Machine-learning estimates, not calculations

At the surrogate r²SCAN+rVV10 level, YZn(111) on Cu3Au(111) shows an ideal work of separation of 2.88 J m⁻².
At the surrogate r²SCAN+rVV10 level, Im-3m Fe(110) on I4/mcm Hf2Ge(211) shows an ideal work of separation of 3.86 J m⁻².
According to surrogate r²SCAN+rVV10, the Hf(0001)/Si3N4(0001) (β-silicon nitride structure) interface (remark: this method failed its lab check) has an ideal work of separation of 3.56 J m⁻².
At the surrogate r²SCAN+rVV10 level, Fd-3m LaRu2(110) on I4/mmm VNi3(001) shows an ideal work of separation of 4.47 J m⁻².
According to surrogate r²SCAN+rVV10, HfW2(100) on SrBi2Ta2O9(100) (remark: this method failed a lab check: work of separation) has an ideal work of separation of 4.74 J m⁻².
According to surrogate r²SCAN+rVV10, NbC(100) on MnBi(10-10) has an ideal work of separation of 0.71 J m⁻².
According to surrogate r²SCAN+rVV10, LaN(100) on cubic CuI(100) has an ideal work of separation of 1 J m⁻².
According to surrogate r²SCAN+rVV10, Zr3Te(110) on Ta(110) has an ideal work of separation of 3.95 J m⁻².
According to surrogate r²SCAN+rVV10, Pnma PdGe(111) on P6/mmm SrPd5(10-10) has an ideal work of separation of 3.49 J m⁻².
According to surrogate r²SCAN+rVV10, Nb3Te4(10-10) on ScB12(110) has an ideal work of separation of 2.38 J m⁻².
According to surrogate r²SCAN+rVV10, C2/c SrAl4O7(001) on Fm-3m SnTe(110) has an ideal work of separation of 0.96 J m⁻².
According to surrogate r²SCAN+rVV10, the Tl(0001)/TaN-terminated Ta2N(10−11) (ε-Fe2N structure) interface (remark: this method has passed no lab check, and failed one on pairs that react) has an ideal work of separation of 1.43 J m⁻².
According to surrogate r²SCAN+rVV10, TbMg(100) on La3TaO7(001) (remark: this method failed a lab check: work of separation) has an ideal work of separation of 2.08 J m⁻².
According to surrogate r²SCAN+rVV10, Cd(10-10) on ErAs(100) has an ideal work of separation of 1.05 J m⁻².
At the surrogate r²SCAN+rVV10 level, Mg(10-11) on YInO3(10-10) (remark: this method failed a lab check: work of separation) shows an ideal work of separation of 1.87 J m⁻².
At the surrogate r²SCAN+rVV10 level, Ag(100) on Mo2N(100) shows an ideal work of separation of 2.64 J m⁻².